Si0.79Sn0.21O2 glass by ML-r2SCAN+rVV10 (remark: a learned potential made the glass) -> material density 3.0 g/cm^3
B16 Na2 Sc9(0001) (P-3m1) by ML-r2SCAN -> surface energy γ 0.3 J m-2
Ca1 Ge2 Rh2 (P4/nmm), neutral missing Ge atom, Ge-rich regime by ML-r2SCAN -> E_f 1.9 eV
Sb/AlGaN2 (000-1) interface by ML-r2SCAN with HSE06 band edges (remark: this method failed a lab check) -> n-SBH 2.0 eV
Al1 Li1 Mg3 P8 Zn1 (C2/c) by ML-HSE06 -> predicted electronic band gap 1.9 eV
Al3 Pd3 Pt1 Si1 (R3) by ML-r2SCAN -> plasma frequency 4.2 eV
La2O3-doped SiO2 glass (12.4 mol% La2O3) by an ML model of a learned potential -> mass density ρ_m 3.1 g/cm^3
Ru3 Sn6 Sr1 (Cmcm) by ML-r2SCAN -> enthalpy of formation -0.3 eV/atom
Ba4Sr4U2Ge3O20 (R3) by ML-r2SCAN -> bulk modulus B_0 84 GPa
Al1 Cd1 Cu1 Te3(30-1) (Cm) by ML-r2SCAN+rVV10 -> surface energy γ 0.5 J m-2
Ba6 Fe1 Ge6 Pr1 Sr2(100) (Cmmm) by ML-r2SCAN -> work function φ 2.3 eV
SiO2/HfO2 (amorphous, oxide dipole layer with Gd/Ra = 75/25) by ML-r2SCAN (remark: a learned potential made the glass; this method failed a lab check; the HfO2 is largely crystalline) -> shift in threshold voltage -0.67 V
LaOF (101)/cubic HfO2 (111) stack by ML-r2SCAN+rVV10 with HSE06 band edges -> valence-band offset (LaOF minus HfO2) 0.1 eV
Se54Ge37Te9 glass by ML-r2SCAN+rVV10 (remark: a learned potential made the glass) -> elastic modulus (E) 20 GPa
As1 Ba3 F6 (C2/m) by ML-r2SCAN+U and HSE06 -> electronic dielectric constant 2.9
Fe59Si21B20 glass by ML-r2SCAN (remark: a learned potential made the glass) -> material density 6.5 g/cm^3